# Predictions of a model fitted to DFT for materials that may not exist

| compound | method | remark | n-type Schottky barrier height [eV] |
|---|---|---|---|
| titanium nitride/c-BN(001) interface | ML-r2SCAN with HSE06 band edges | this method failed a lab check | 3.08 |